Machine-learning estimates for known or invented materials.

Task: estimate the ML-r2SCAN+rVV10 result for Cu2ZnSiTe2Se2 [P1] (temperature: 300).
Answer: isotope-pure κph at T = 300 K, averaged over directions (BTE, r2SCAN) 6.1 W m⁻¹ K⁻¹

Task: estimate the ML-r²SCAN result for Ga4Sn3O12 [I-42d, No. 122] (temperature: 300).
Answer: isotope-pure κph at T = 300 K, averaged over directions (BTE, r2SCAN) 5.5 W m⁻¹ K⁻¹

Task: estimate the ML-r2SCAN+U+rVV10 result for AlCl3 [R-3, No. 148] (T = 300 K).
Answer: isotope-pure lattice thermal conductivity (LTC) 6.4 W m⁻¹ K⁻¹

Q: What does ML-r2SCAN+U give for Al3CrO6 [P21212] (at 300 K)?
A: The isotope-pure lattice thermal conductivity (LTC) is 22.0 W m⁻¹ K⁻¹.

Task: estimate the ML-r2SCAN+rVV10 result for Cs2Ag2ThSe4 [P42/mcm, No. 132] (temperature: 300).
Answer: isotope-pure κph at T = 300 K, averaged over directions (BTE, r2SCAN) 0.95 W m⁻¹ K⁻¹

Task: estimate the ML-r2SCAN+rVV10 result for La4N2O3 [C2/m, No. 12] (T = 300 K).
Answer: isotope-pure lattice thermal conductivity (LTC) 6.7 W m⁻¹ K⁻¹

Q: What does ML-r²SCAN give for LiMg2OsH7 [P63/mmc, No. 194] (temperature: 300)?
A: The isotope-pure κph at T = 300 K, averaged over directions (BTE, r2SCAN) is 5.3 W m⁻¹ K⁻¹.

Q: What does ML-r²SCAN give for NaAlGe [F-43m, No. 216] (T = 300 K)?
A: The isotope-pure lattice thermal conductivity (LTC) is 7.6 W m⁻¹ K⁻¹.

Q: What does ML-r2SCAN+rVV10 give for CoGa4As4S [R3m]?
A: The isotope-pure κph at T = 300 K, averaged over directions (BTE, r2SCAN) is 23.9 W m⁻¹ K⁻¹.

Task: estimate the ML-r²SCAN result for BaCa2TiO5 [R-3m, No. 166] (T = 300 K).
Answer: isotope-pure lattice thermal conductivity (LTC) 3.4 W m⁻¹ K⁻¹

Task: estimate the ML-r²SCAN result for BaSn4(PO4)6 [R-3] (at 300 K).
Answer: isotope-pure lattice thermal conductivity (LTC) 1.79 W m⁻¹ K⁻¹

Task: estimate the ML-r²SCAN result for CdAs2 [I4122, No. 98].
Answer: isotope-pure κph at T = 300 K, averaged over directions (BTE, r2SCAN) 3.5 W m⁻¹ K⁻¹